Surrogate-model predictions

estimated HSE06 hybrid DFT run on BN (F-43m), Si on B's site next to interstitial N finished: binding energy of the complex (Fermi level at the valence band maximum, energy cost of separating the pair) = -1.27 eV
surrogate HSE06 hybrid DFT run on rhombohedral LaAlO3 (R-3c), Be on Al's site next to a vacancy of La finished: binding energy of the complex (Be_Al⁻¹ + V_La⁻² → (Be_Al–V_La)⁻³, energy cost of separating the pair) = 0.17 eV
ML-predicted HSE06 hybrid DFT run on monoclinic zirconium(IV) oxide (P21/c, #14), substitutional La impurity at the Zr site next to a substitutional Ni impurity at the Zr site finished: binding energy of the complex (neutral pair from neutral constituents, energy cost of separating the pair) = 1.23 eV
surrogate HSE06 hybrid DFT run on monoclinic hafnium(IV) oxide, substitutional Be impurity at the Hf site next to a substitutional La impurity at the Hf site finished: binding energy of the complex (Be_Hf⁺¹ + La_Hf⁰ → (Be_Hf–La_Hf)⁺¹, energy cost of separating the pair) = 1.73 eV
ML-HSE06 hybrid DFT run on gallium(III) antimonide-I, substitutional Cd impurity at the Ga site next to a vacancy on the Ga sublattice finished: binding energy of the complex (Cd_Ga⁻¹ + V_Ga⁻¹ + 2 h⁺ → (Cd_Ga–V_Ga)⁰, energy cost of separating the pair) = 0.37 eV
surrogate HSE06 hybrid DFT run on wurtzite BeO (P63mc), I on O's site next to Li on Be's site finished: binding energy of the complex (I_O⁻¹ + Li_Be⁻¹ → (I_O–Li_Be)⁻², energy cost of separating the pair) = 0 eV
ML-estimated HSE06 hybrid DFT run on 4H-SiC (P63mc), As on Si's site next to Mg on Si's site finished: binding energy of the complex (neutral pair from neutral constituents, energy cost of separating the pair) = 3 eV
ML-estimated HSE06 hybrid DFT run on bixbyite diindium trioxide, substitutional Ca impurity at the In site next to a substitutional Mo impurity at the In site finished: binding energy of the complex (neutral pair from neutral constituents, energy cost of separating the pair) = 2.67 eV
surrogate HSE06 hybrid DFT run on alpha-germanium, substitutional Mg next to H at an interstitial site finished: binding energy of the complex (Fermi level at the conduction band minimum, energy cost of separating the pair) = 0.5 eV
ML-predicted HSE06 hybrid DFT run on indium gallium zinc oxide (InGaZnO4) (P2/m, #10), substitutional Ca impurity at the In site next to a substitutional P impurity at the Zn site, alloy with ordered site occupancy finished: binding energy of the complex (Fermi level in the middle of the gap, energy cost of separating the pair) = 1.07 eV
estimated HSE06 hybrid DFT run on wurtzite gallium mononitride, substitutional Zn impurity at the Ga site next to C at an interstitial site finished: binding energy of the complex (Fermi level at the conduction band minimum, energy cost of separating the pair) = 0.27 eV
estimated HSE06 hybrid DFT run on beta-Ga2O3 (C2/m), Li on Ga's site next to a vacancy of Ga finished: binding energy of the complex (Fermi level at the host's own trapped hole's level, energy cost of separating the pair) = 0.91 eV
ML-predicted HSE06 hybrid DFT run on zirconium(IV) silicate (ZrSiO4) (I41/amd, #141), substitutional Ta impurity at the Zr site next to Cr at an interstitial site finished: binding energy of the complex (Fermi level in the middle of the gap, energy cost of separating the pair) = -0.11 eV
ML-estimated HSE06 hybrid DFT run on CuAu-I ordered InGaAs2 (P-4m2), C on As's site next to Na on In's site, an ordered alloy finished: binding energy of the complex (Fermi level at the valence band maximum, energy cost of separating the pair) = 0.38 eV
surrogate HSE06 hybrid DFT run on zinc blende ZnTe, substitutional P impurity at the Te site next to a substitutional Si impurity at the Zn site finished: binding energy of the complex (Fermi level in the middle of the gap, energy cost of separating the pair) = 1.03 eV
ML-HSE06 hybrid DFT run on alpha-aluminum(III) oxide, substitutional Ca impurity at the Al site next to a substitutional F impurity at the O site finished: binding energy of the complex (Ca_Al⁻¹ + F_O⁻¹ → (Ca_Al–F_O)⁻², energy cost of separating the pair) = 0.55 eV